Q: What does ML-r2SCAN give for the (101) face of B8Hf5Nb12W4Y15 in Cmmm, No. 65?
A: The γ_surf is 1.68 J/m².

Task: estimate the ML-r2SCAN result for Al2HoIn2MoO9 in Cc, No. 9.
Answer: formation energy from the elements -2.66 eV atom⁻¹

Task: estimate the ML-r²SCAN+rVV10 result for Cr (110)/W-terminated W2B (001) (CuAl2 structure) (remark: this method failed a lab check).
Answer: reversible work per unit area to separate the interface into two free surfaces 5.22 J/m²

Task: estimate the ML-r2SCAN result for Au3LiPt4Ti2 in P1, No. 1.
Answer: estimated band gap 0.00 eV